O10PuSi4 (P1); ML-HSE; estimated energy band gap: 3.7 eV
AlO2STi (P-1); ML-PBE0; estimated energy band gap: 2.5 eV
tetragonal BaSe3(100) on hexagonal WSe2(0001), lattice match 2; ML-r2SCAN+rVV10 with HSE06 band edges; valence-band edge of the film above that of the substrate: -0.8 eV
a-Ga74N26; ML-r²SCAN (remark: a learned potential made the glass; the modulus is about 15% above a fully relaxed glass's); Young's modulus: 94 GPa
Na4SnS4 (sodium tetrathiostannate) (P-421c); ML-r²SCAN; static εr: 8
Ge6IrRh5 (I-4m2); ML-r²SCAN; estimated energy band gap: 0.0 eV
SrHfxSn1−xO3 (x = 0.75)/KTaO3 heterojunction, pseudomorphic on CaZrO3(001); an ML model of a dielectric-dependent hybrid + spin-orbit coupling (remark: this method failed a lab check); valence-band edge of the first layer above that of the second layer: -0.4 eV
Na7CuTe2O10 (P-1), Cl on O's site, in the growth that favours it most; ML-r2SCAN with HSE06 band edges (remark: further charges may be stable); defect formation energy at mid-gap: 2.0 eV
CGeSn (P-3); ML-GGA-PBEsol; electrical resistivity at 300 K: 15 micro-ohm cm
Ga2S3 (P63cm); ML-r²SCAN; optical dielectric constant: 5.3
InW31 (Fm-3m); ML-r²SCAN; shear modulus of elasticity: 156 GPa
CdCo2O4 (Fd-3m); ML-r²SCAN; electron effective mass: 0.9 m₀
Ag6CoZn (R-3m); ML-r²SCAN; estimated energy band gap: 0.0 eV
AlCu2FeGePd2Zn (Pm), (31-1) facet; ML-r²SCAN; specific surface energy: 1.2 J/m^2
Sn(SCN)2 (tin(II) thiocyanate) (P-1); ML-r2SCAN and r2SCAN+rVV10; optical dielectric constant: 4.6
Li6Mg3CrGe2O12 (Pm), (100) surface; ML-r2SCAN+U; specific surface energy: 1.0 J/m^2
Ni2Te3Zn (Cc), neutral Te vacancy, Te-rich growth conditions; ML-r2SCAN+rVV10; formation enthalpy: 2.4 eV
C5Mn2N10Zn3 (C2/m); ML-r2SCAN+rVV10; electron effective mass: 1.5 m₀
PtIn2 on α-Ga2O3(0001); ML-r²SCAN; interface energy: 1.4 J/m^2
LiCoAsO4 (lithium cobalt arsenate) (Imma); ML-HSE; estimated energy band gap: 3.5 eV
amorphous H26Si23N23C28 at 2.213 g/cm³; ML-r2SCAN+rVV10 (remark: a learned potential made the glass); Young's modulus: 137 GPa
GaMg4Mn3Sr2 (P-4m2); ML-r²SCAN; unscreened plasma frequency: 2.9 eV
Fm-3m CaF2(110) on Cmcm Pd3Te2(110); ML-r2SCAN+rVV10 (remark: this method failed a lab check); ideal work of separation: 0.5 J/m^2
CaO5Sn4 (R-3m); ML-HSE; estimated energy band gap: 1.3 eV
Pd(001) on a HfO2(001) (baddeleyite type) substrate; ML-r2SCAN+rVV10 (remark: this method failed a lab check); ideal work of separation: 1.5 J/m^2
Na3VO4 (Pnma), temperature: 300; ML-r²SCAN; isotope-pure κph at T = 300 K, averaged over directions (BTE, r2SCAN): 2.3 W/(m·K)
(C6H10N2)(ClO4)2 (P-1); ML-r2SCAN+rVV10 (remark: without LO-TO splitting); ω_max(Γ): 3537 cm⁻¹
a-LaO0.28N0.81; ML-r2SCAN+rVV10 (remark: a learned potential made the glass); Young's modulus: 58 GPa
H6Mg4O2 (P63/mmc); ML-r2SCAN+rVV10; estimated energy band gap: 4.0 eV
amorphous Ni54Zr24P22 alloy; ML-r²SCAN (remark: a learned potential made the glass; the modulus is about 15% above a fully relaxed glass's); Young's modulus: 136 GPa
SbTe (Fm-3m), (210) facet; ML-r2SCAN+rVV10; specific surface energy: 0.3 J/m^2
InPt8Ru8Ti8 (C2/m); ML-r²SCAN; formation energy per atom: -0.8 eV per atom